Neural-network predictions for real and hypothetical materials:

Ba2ZnGe2OS6 (P-42_1m)
functional: ML-r2SCAN
estimated least direct gap slope with log volume: -2.21 eV

SrZnO2 (Pna2_1)
functional: ML-r2SCAN
widest phonon gap: 36 cm-1

ScLaMo4 (F-43m)
functional: ML-r2SCAN
interband ε2 (1 eV): 54.1

BiSc3(BO3)4 (C2/c), (11-1) surface
functional: ML-r2SCAN
tensile surface stress averaged over directions: 0.86 N/m

Sr2AlGa (P4/mmm)
functional: ML-r2SCAN
reflectance (633 nm): 62.9 %

Au3GaBi (P2_1/m)
functional: ML-r2SCAN
reflectance (650 nm): 69.1 %

Ca4CoRh (P1)
functional: ML-r2SCAN
density: 3.09 g/cm³

NdBiSe3 (R3m)
functional: ML-r2SCAN+rVV10
zero point energy: 20.9 meV/atom

LaMgPd2Zn (I-4m2)
functional: ML-r2SCAN
elastic constant (C12): 69 GPa

Ba2AgAu3As4 (P-4m2)
functional: ML-r2SCAN
universal anisotropy index: 0.223

ScYS3 (P3), T/K = 300
functional: ML-r2SCAN+rVV10
frequency below which heat is carried (90%): 144 cm-1

K3Lu2Tl3Bi2O9 (P-1)
functional: ML-r2SCAN
elastic constant (C13): 19 GPa

O-terminated diamond(111) covered by ErS
functional: ML-r2SCAN with HSE06 band edges
remark: this method failed a lab check; 4f levels left out
hole barrier: 1.33 eV

Ba3SbN (P6_3/mmc)
functional: ML-r2SCAN+rVV10
mean phonon frequency: 126 cm-1

Li5AgHg3Sb4 (P-43m)
functional: ML-r2SCAN+rVV10
interband ε2 (0.5 eV): 11.0

BaLiTaAlO5 (Imm2)
functional: ML-r2SCAN shifted to the HSE06 gap
refractive index at 589 nm: 2.01

Pd6AgSc (C2/m)
functional: ML-r2SCAN
colour CIELAB (L*): 80.3

Sr6Ni5O15 (R32)
functional: ML-r2SCAN+U
hydrostatic bulk modulus: 114 GPa

P6/mmm LaZn5(0001) grown on Pm-3m HoRh(110), coincidence cell 2
functional: ML-r2SCAN+rVV10
contact potential: 0.99 eV

amorphous Mo36B40N24 at 2.664 g/cm³
functional: ML-r2SCAN+rVV10
remark: a learned potential made the glass
mean bond length: 1.936 Å

Cd5Si3Hg10Ge2Se20 (Pmn2_1)
functional: ML-r2SCAN
vibrational free energy (298 K): -59 meV/atom

TlAcSeTe (R3m)
functional: ML-r2SCAN+rVV10
hole mass (in the ab plane): 0.49 m_e

HfPtP (Pnma)
functional: ML-r2SCAN
Debye temperature of the mean phonon frequency: 328 K

ScRhPtGa (P-3m1)
functional: ML-r2SCAN
Young's modulus: 147 GPa